Values estimated by a neural network for real and hypothetical materials:

formula; space group; method; low-frequency dielectric constant
Ti3Rh4Sb4; I-42m; ML-DFT-r2SCAN; 26.0
monoclinic GaSc3N4; P2/c; ML-DFT-r2SCAN; 66
triclinic Sr7Mn6O18(O2); P1; ML-DFT-r2SCAN; 23.3
Bi7ScO12; I212121; ML-DFT-r2SCAN; 41.5
orthorhombic SrZnOTe; P212121; ML-r2SCANh; 11.3
triclinic KLi4NbO5; P-1; ML-DFT-r2SCAN; 11.9
orthorhombic CrNiO4; Pmc21; ML-PBE0; 7.9
La2PtO2; I4/mmm; ML-r2SCANh; 32.3
rhombohedral ZnMnS2; R3m; ML-DFT-r2SCAN; 8.6
triclinic KRbCe2Te4; P-1; ML-DFT-r2SCAN; 12.1
monoclinic ZnBeTe2; Cm; ML-r2SCAN and r2SCAN+rVV10; 9.3
Sm2Mn3GaO9; P21/c; ML-r2SCAN+U and HSE06; 17.9
tetragonal LiAlS2; P-4m2; ML-DFT-r2SCAN; 6.44
tetragonal Nb2O3I4; P43212; ML-DFT-r2SCAN; 13.4
GaBAs2; R3m; ML-r2SCAN and r2SCAN+rVV10; 12.0
Hg4Zn3BeSe8; P1; ML-r2SCAN and r2SCAN+rVV10; 15.1
monoclinic Gd2W2O9; Cm; ML-DFT-r2SCAN; 24.9
VAt2; P-3m1; ML-r2SCAN+U+rVV10 and HSE06; 6.34
orthorhombic CeTiF6; Immm; ML-r2SCAN+U and HSE06; 7.4
orthorhombic BeGaAsTe; Pmn21; ML-r2SCAN+rVV10; 10.7
chalcopyrite-type ZnSnSb2; -; ML-r2SCAN and r2SCAN+rVV10; 18.0
monoclinic Al2TiO4(OH)2; C2/c; ML-DFT-r2SCAN; 12.2
triclinic MoH6PbC8O8; P-1; ML-r2SCAN and HSE06; 7.0
orthorhombic Sr2HfSe3Te; Immm; ML-r2SCAN and r2SCAN+rVV10; 34.8